Rough figures, taken from calculations and perturbed at random

The Mg_Hf–Ta_Hf center in ferroelectric orthorhombic HfO₂ was studied in approximate HSE (remark: some electrons of Mg_Hf–Ta_Hf(-5) may be the host's own; Mg_Hf–Ta_Hf(-5) may not be converged), where its transition level above valence band (-2/-5) equals 5.73 eV.